A machine-learned model estimated all of the following values to approximate the stated functional; they are not calculations or measurements. Some random noise has been added.

Density functional theory with ML-r2SCAN puts the work of separation after relaxation for Cu(001) in contact with wurtzite-type ZnO(10-10) across an interface containing O impurities at 5.0e14 cm⁻² (remark: not checked against measurements) at 1.1 J/m².
For the segregation energy (minimum dopant energy over interface sites minus its energy within the semiconductor) of a single Se atom replacing Si at the boundary between Si(001) and a film of amorphous AlO1.29N0.14 (remark: an idealized interface; a learned potential made the glass), ML-r2SCAN yields -1.13 eV.
When the defect formed when a vacant O site captures an extra H atom between lattice sites in HfSiO4 is treated with ML-HSE06, the defect binding energy (pair and separate parts all uncharged, positive means bound) is 4.03 eV.
The ML-HSE06 value of the defect binding energy (pair and separate parts all uncharged, positive means bound) for a defect pair in SiGe with one Li atom in place of a host Ge atom next to substitutional Cd on the Ge site is 1.98 eV.
